A fitted model's guesses (not calculations)

| compound | space group | system | method | remark | result |
|---|---|---|---|---|---|
| Y3Hf2In6Co3Te5 | I4/mmm | - | ML-r2SCAN+rVV10 | - | plasma frequency 2.36 eV |
| MnCu2Al3 | P4/mmm | (001) face | ML-r²SCAN | - | electron work function 4.31 eV |
| CaGeSeO6 | P21/c | - | ML-r2SCAN0 | without LO-TO splitting | ω_max(Γ) 842 1/cm |
| Ca15AuGe16N32 | I-4 | - | ML-r²SCAN | - | predicted electronic band gap 0.39 eV |
| P-4m2 HgCdTe2(112) [zincblende (110)] on Fm-3m SrS(100) | - | - | ML-r2SCAN+rVV10 with HSE06 band edges | - | valence band offset ΔEv (positive if lower in the substrate) 1.19 eV |
| amorphous 63Sc2O3-26La2O3-11Al2O3 (mol%) | - | - | ML-r²SCAN | a learned potential made the glass | energy of formation (E_form) -3.47 eV atom⁻¹ |
| Ag2MgGeTe4 | I-42m | - | ML-HSE06 with spin-orbit coupling where it matters, averaged at 300 K, over all directions | - | average hole effective mass (HSE06) 0.47 m_e |
| Pm-3m CoGa(110) on I41/amd TaBO4(110) | - | - | ML-r2SCAN+rVV10 with HSE06 band edges | this method failed a lab check | φBn 1.12 eV |